Estimated by a model fitted to DFT

With ML-HSE06, we obtain for a complex of silver at a silicon site and beryllium substituting for silicon in β-SiC (remark: shallow levels aren't counted) a ε(0/-1) referenced to the valence band edge of 0.64 eV.
With ML-estimated HSE06, we obtain for Be at a site normally held by B in the first coordination shell of the Si_N substitutional defect in bulk hexagonal BN (remark: shallow levels aren't counted) a transition level above valence band (+1/0) of 2.24 eV.
Calculations on Si at an interstitial site paired with an extra Cu atom between lattice sites at nearest-neighbour distance in diamond cubic Si (space group Fd-3m) with estimated HSE06 (remark: shallow levels aren't counted) yield a ε(0/-1) − E_V of 0.95 eV.
Calculations on a complex of N replacing an O atom and Sn at a Hf site in monoclinic HfO2 with surrogate HSE06 (remark: shallow levels aren't counted) yield a +2/-1 charge-state transition energy above the VBM of 1.74 eV.
With surrogate HSE06, we obtain for a single N interstitial immediately neighbouring a single C atom replacing N in alpha-GaN (remark: shallow levels aren't counted) a ε(+3/+2) referenced to the valence band edge of 0.4 eV.
Calculations on B on In's site next to Ta on In's site in zinc-blende InP (space group F-43m) with estimated HSE06 (remark: shallow levels aren't counted) yield a +1/0 charge-state transition energy above the VBM of 1.18 eV.
Calculations on boron at a titanium site next to germanium replacing a titanium atom in anatase TiO2 (space group I41/amd) with surrogate HSE06 (remark: shallow levels aren't counted) yield a +1/0 ionization level above the VBM of 0.78 eV.
With surrogate HSE06, we obtain for the Sb_Y substitutional defect in the first coordination shell of substitutional F on the O site in cubic Y2O3 (space group Ia-3) (remark: shallow levels aren't counted) a +3/+1 level, VBM-referenced of 2.77 eV.
With surrogate HSE06, we obtain for a complex of Ca substituting for Al and In substituting for Al in α-Al2O3 (remark: shallow levels aren't counted) a transition level above valence band (+1/0) of 0.64 eV.
Calculations on substitutional Re on the Zn site and a single Ag atom replacing Zn on neighbouring sites in zinc-blende ZnS (space group F-43m) with ML-predicted HSE06 (remark: shallow levels aren't counted) yield a +1/0 level relative to the VBM of 1.06 eV.
Calculations on calcium on the zirconium site adjacent to a vanadium interstitial in monoclinic ZrO₂ (space group P2₁/c) with ML-DFT-HSE06 (remark: shallow levels aren't counted) yield a transition level above valence band (-1/-2) of 4.48 eV.
Calculations on the Re_Al-V_Al complex in wurtzite AlN (space group P63mc) with ML-predicted HSE06 (remark: shallow levels aren't counted) yield a ε(-1/-2) above the valence band maximum of 3.58 eV.
With surrogate HSE06, we obtain for Ti substituting for Zn next to a Cl interstitial in sphalerite ZnSe (remark: shallow levels aren't counted) a transition level for 0/-1 relative to the VBM of 1.94 eV.
With estimated HSE06, we obtain for a complex of the Nb-on-Ga substitution and Hf on the Ga sublattice at nearest-neighbour separation in zinc-blende GaAs (remark: shallow levels aren't counted) a (+3/+2) level measured from the valence band maximum of 0.1 eV.
With ML-estimated HSE06, we obtain for a single Li atom replacing La and Fe substituting for La on neighbouring sites in hexagonal La2O3 (remark: shallow levels aren't counted) a E(+2/+1) − E_VBM of 0.47 eV.
Calculations on a complex of Be in place of one Hf atom and a Ti atom occupying a Si site in HfSiO4 (space group I41/amd) with ML-predicted HSE06 (remark: shallow levels aren't counted) yield a thermodynamic charge transition level (-2/-3) from the valence band of 5.62 eV.
With ML-predicted hybrid DFT (HSE06), we obtain for Hf at the Si position adjacent to an interstitial vanadium atom in low quartz (SiO₂) (remark: shallow levels aren't counted) a transition level ε(+/0) measured from the VBM of 5.27 eV.
With estimated HSE06, we obtain for Te occupying one Ge site immediately neighbouring a vacancy left by a missing Ge atom in germanium (remark: shallow levels aren't counted) a ε(-1/-2) − E_V of 0.43 eV.
With ML-predicted HSE06, we obtain for Ga on Mg's site next to Re on Mg's site in rock-salt MgO (remark: shallow levels aren't counted) a transition level above valence band (+3/+2) of 3.08 eV.
With ML-estimated HSE06, we obtain for a nearest-neighbor pair of a Li interstitial and P on the O site in rutile SnO2 (remark: shallow levels aren't counted) a E(+4/+2) − E_VBM of 1.18 eV.
With ML-estimated HSE06, we obtain for Ga on Al's site next to interstitial Al in zinc-blende AlAs (remark: shallow levels aren't counted) a transition level above valence band (+3/+1) of 0.83 eV.
With ML-predicted HSE06, we obtain for the nearest-neighbour configuration of Be at a site normally held by Si and Si substituting for N in β-Si3N4 (remark: shallow levels aren't counted) a 0/-1 ionization level above the VBM of 2.7 eV.
Calculations on Be on W's site next to Sr on W's site in tungstenite (WS2) (space group P63/mmc) with ML-HSE06 (remark: shallow levels aren't counted) yield a transition level for 0/-1 relative to the VBM of 0.52 eV.